Crystal & Space group & Case & Method & Remark & ε(+/0) − Ev [eV] \\
\hline
magnesium phosphide & No. 206 & nickel on the magnesium site & ML-r2SCAN with HSE06 band edges & further charges may be stable & 0.5 \\
Pb(SO3)2 & No. 14 & lanthanum on the lead site & ML-r2SCAN with HSE06 band edges & further charges may be stable & 3.4 \\
CaMgP2O7 & P-1 & Cl on O's site & ML-HSE06 & further charges may be stable & 4.9 \\
BaCaS2 (barium calcium sulfide) & No. 2 & chlorine on the sulfur site & ML-HSE06 & further charges may be stable & 3.1 \\
Cs3ZnH5 (cesium zinc hydride) & No. 140 & copper on the zinc site & ML-r2SCAN with HSE06 band edges & further charges may be stable & 1.3 \\
BaZrN2 (barium zirconium nitride) & No. 129 & vanadium on the zirconium site & ML-r2SCAN with HSE06 band edges & further charges may be stable & 1.5 \\
indium phosphate & No. 63 & neodymium on the indium site & ML-r2SCAN with HSE06 band edges & further charges may be stable; 4f levels left out & 0.8 \\
Na14Cd2O9 (sodium cadmium oxide) & No. 147 & neodymium on the cadmium site & ML-r2SCAN with HSE06 band edges & further charges may be stable; 4f levels left out & 2.8 \\